Estimates for ideal, clean interfaces

Within estimated r2SCAN+rVV10, P-421c Pd4S(110)/I-42m Zr3GeO8(101) (remark: this method failed a lab check: work of separation) is found to have a W_sep of 1.6 J/m2. Within estimated r2SCAN+rVV10, I41/a HfGeO4(001)/Fm-3m KBr(100) is found to have a W_sep of 0.31 J/m2. Im-3m K(110) on Fm-3m La(111) was studied in estimated r2SCAN+rVV10, where its W_sep equals 0.58 J/m2. I4/mmm In(001)/P2/c GdTaO4(001) was studied in estimated r2SCAN+rVV10 (remark: this method failed a lab check: work of separation), where its W_sep equals 0.46 J/m2.